Task: estimate the ML-r2SCAN result for sulfur dissolved at low concentration in Zr (space group P6/mmm, #191).
Answer: heat of solution from its element -1.43 eV

Q: What does ML-r2SCAN+rVV10 give for 2L-TaReSe₄ (remark: this method failed a lab check)?
A: The work of separation is 0.350 J/m².

Task: estimate the ML-r2SCAN+rVV10 result for ordered Ag₂Cd₀.₇₅Hg₀.₂₅SiTe₂S₂ (space group C2, #5).
Answer: shear modulus 14.1 GPa

Q: What does ML-PBEsol give for Ni₃Sr₅ (space group P6₃/mcm, #193)?
A: The bulk modulus is 26.6 GPa.